{"formula": "trigonal ThY2C2", "sg": "P-3m1", "xc": "ML-r2SCAN meta-GGA", "electrical resistivity at 300 K [micro-ohm cm]": 37.8}
{"formula": "orthorhombic MoMg3Ce3Sr3N9", "sg": "Pmma", "xc": "ML-DFT (PBEsol)", "electrical resistivity at 300 K [micro-ohm cm]": 124}